{"compound": "Au(100) contact to ML WSe2", "method": "ML-r²SCAN+rVV10", "unrelaxed work of separation [J/m²]": 0.70}
{"compound": "Zn(0001) contact to ML PtSe2", "method": "ML-r²SCAN+rVV10", "unrelaxed work of separation [J/m²]": 0.57}
{"compound": "Ir(100) contact to ML SnSe", "method": "ML-r²SCAN+rVV10", "unrelaxed work of separation [J/m²]": 2.93}
{"compound": "Ti2CCl2 contact to ML GaSe", "method": "ML-r²SCAN+rVV10", "unrelaxed work of separation [J/m²]": 0.23}
{"compound": "Al(110) contact to ML WSSe (Se side down)", "method": "ML-r²SCAN+rVV10", "unrelaxed work of separation [J/m²]": 0.48}
{"compound": "Cd(0001) contact to ML GeSe", "method": "ML-r²SCAN+rVV10", "unrelaxed work of separation [J/m²]": 0.55}
{"compound": "VTe2 contact to ML ZrS3", "method": "ML-r²SCAN+rVV10", "unrelaxed work of separation [J/m²]": 0.30}
{"compound": "Pt(100) contact to ML MoTe2", "method": "ML-r²SCAN+rVV10", "unrelaxed work of separation [J/m²]": 1.73}
{"compound": "Cd(10-10) contact to ML GaSe", "method": "ML-r²SCAN+rVV10", "unrelaxed work of separation [J/m²]": 0.30}
{"compound": "monolayer h-BN on Pt(100)", "method": "ML-r²SCAN+rVV10", "unrelaxed work of separation [J/m²]": 0.52}
{"compound": "Cu3Au(111) contact to ML MoS2", "method": "ML-r²SCAN+rVV10", "unrelaxed work of separation [J/m²]": 0.84}
{"compound": "NiSi2(111) contact to ML MoTe2", "method": "ML-r²SCAN+rVV10", "unrelaxed work of separation [J/m²]": 0.44}